ML-r²SCAN+rVV10 predicts that a film of cubic NaCl(110) on palmierite-type Ba$_3$V$_2$O$_8$(01$\bar{1}$2) (remark: this method failed a lab check) has a separation work of 0.74 J/m2. ML-r²SCAN with HSE06 band edges predicts that a Te$_{i}$ center in Ba$_2$Si$_2$Te (I$\bar{4}$2d) (growth conditions giving the lowest defect formation energy) (remark: further charges may be stable) has a formation energy with the Fermi level at midgap of 1.88 eV. ML-r²SCAN+rVV10 with HSE06 band edges gives Pt(001) on BaO-ended BaTiO3(001) (cubic perovskite structure) a φ$_{Bn}$ of 1.92 eV. ML-r²SCAN+rVV10 with HSE06 band edges predicts that Fm-3m AgBr(100) on F-43m ZnSe(110) has a valence band offset (AgBr relative to ZnSe) of -0.19 eV. ML-r²SCAN+rVV10 with HSE06 band edges predicts that Be vacancy in Mg3BeZn2Se6 (P-1) (in the growth that favours it most) (remark: further charges may be stable) has a formation energy with the Fermi level at midgap of 1.07 eV. ML-r²SCAN with HSE06's shift gives melt-quenched amorphous 71.3Al$_2$O$_3$-13.9La$_2$O$_3$-14.8SiO$_2$ (mol%) (remark: a learned potential made the glass; this method failed a lab check) a predicted E$_{Tauc}$ of 6.36 eV. ML-r²SCAN with HSE06 band edges predicts that V$_2$C/AlGaN$_2$(0001) (remark: this method failed a lab check) has a φ$_{Bn}$ of 1.03 eV. ML-r2SCAN gives the (010) face of NaAgGa$_2$O$_4$ (sodium silver gallium oxide) (Cc) an ionization potential of 5.27 eV.